Estimated by a model fitted to DFT

According to ML-predicted r2SCAN+rVV10, tetragonal Zr₂Si(101) covered by fcc Ag(100) has a W_sep of 2.39 J/m^2.
According to ML-predicted r2SCAN+rVV10, orthorhombic Pd₃S(111) covered by hexagonal Ru(10-10) has a W_sep of 3.8 J/m^2.